ML-PBEsol predicts that orthorhombic Ac4BaNiTe4 [Cmcm] has a K_0 of 45.8 GPa. ML-HSE06 predicts that an indium-on-aluminum substitution in orthorhombic AlPSe4 [P222] (remark: further charges may be stable) has a charge-state transition level (-/0) referenced to the VBM of 2.45 eV. ML-r2SCAN gives tetragonal Ba3Ca5F20Sr2 [P4/mmm] (remark: without LO-TO splitting) a top zone-centre optical mode of 414 cm⁻¹. ML-r2SCAN gives tetragonal BaCa7Mn2Zn15 [P4/nmm] a Drude plasma energy ħΩ_p of 2.64 eV.